# Neural-network predictions for known or invented materials

Crystal  Symmetry  Functional  Heat capacity per unit mass at constant volume and 298 K [J/g·K]
TaZr3 intermetallic  P-6m2  ML-DFT-r2SCAN  0.21
H2MoO3(SeO3)  P2_13  ML-DFT-r2SCAN  0.59
AgCrSiS4  Imma  ML-DFT-r2SCAN  0.48
Cu2HgScTeO3  Cm  ML-DFT-r2SCAN  0.31
Sc8Ti3C3N4O4  P4/mmm  ML-DFT-r2SCAN  0.62
Li2In2SiSe6  P-1  ML-DFT-r2SCAN  0.34
Pr3P2N5O2  P4/nmm  ML-r2SCAN+rVV10  0.36
barium lanthanum tungsten oxide (Ba2LaWO6)  P2_1/c  ML-r2SCAN+U  0.31
Nd2GaO3N  I4mm  ML-DFT-r2SCAN  0.34
LaTaSi  P213  ML-DFT-r2SCAN  0.20
MnVSiO4  Pnma  ML-r2SCAN+U  0.63
cesium gadolinium tin sulfide (CsGdSnS4)  Pm  ML-r2SCAN+rVV10  0.30
SnMoSe4  P-6m2  ML-r2SCAN+rVV10  0.26
copper zinc titanium selenide (Cu2ZnTiSe4)  Pnn2  ML-DFT-r2SCAN  0.34
TaRh3 intermetallic  P-6m2  ML-DFT-r2SCAN  0.19
magnesium rhodium boride (Mg8Rh4B)  Fd-3m  ML-DFT-r2SCAN  0.47
Ca3Bi2Ge3O12  Ia-3d  ML-r2SCAN+U  0.42
calcium magnesium tin sulfide (CaMg2Sn3S9)  P4_122  ML-r2SCAN+rVV10  0.46
HMnInTe3  Cm  ML-r2SCAN+rVV10  0.24
potassium sodium sulfide (KNaS)  P4/nmm  ML-r2SCAN+rVV10  0.75
Mn3SiC  I4/mcm  ML-DFT-r2SCAN  0.49
Sr3Mn2B6S16  P-1  ML-DFT-r2SCAN  0.58
Cu6Al5Si  Cmmm  ML-DFT-r2SCAN  0.51
MnTiSn intermetallic  F-43m  ML-DFT-r2SCAN  0.32
barium magnesium oxide (BaMgO2)  Pnma  ML-DFT-r2SCAN  0.43
HfTi7Be13In35Rh7  Pmm2  ML-DFT-r2SCAN  0.27
Sr2BiGeS6  I4/m  ML-r2SCAN+U  0.37
SrZnAsF  I4_1/amd  ML-DFT-r2SCAN  0.38
CaSeO3  P2_1/m  ML-DFT-r2SCAN  0.58
Fr2IrBr4Cl2  I4/mmm  ML-r2SCAN+rVV10  0.22
cubic pyrochlore Tm2Ge2O7  -  ML-DFT-r2SCAN  0.34
sodium manganese oxide (Na4Mn2O5)  Fddd  ML-r2SCAN+U  0.78